All values below are estimates from a machine-learned model of what the named method would give, not calculations or measurements. Some random noise has been added.

The ML-predicted r2SCAN number for the interface segregation energy of a single S interstitial at the interface that Si(001) forms with a-Al2Ti2O7 (remark: an idealized interface; a learned potential made the glass) is about -2.9 eV.
At the ML-predicted r2SCAN level, the solute segregation energy (energy with the dopant at its preferred interface site less that with it in the semiconductor) for the Nb_i defect at the boundary between Ge(110) and a film of Mo3Si (remark: an idealized interface) is -3.3 eV.
Based on ML-predicted r2SCAN, the interfacial segregation energy for interstitial Ni at the Hf5Si3 (Mn5Si3 type)/Si(111) interface (remark: an idealized interface) is estimated at -1.4 eV.
ML-predicted r2SCAN predicts the dopant segregation energy for an extra Ru atom between lattice sites at the plane of contact between Gd (hcp) and SiGe(110) (remark: an idealized interface) to be -4.99 eV.
The ML-predicted r2SCAN prediction for the interfacial segregation energy (energy at the preferred interface site, taking the semiconductor interior as zero) of an interface between V2C and Si(001) containing vanadium at an interstitial site (remark: an idealized interface) is -2.2 eV.
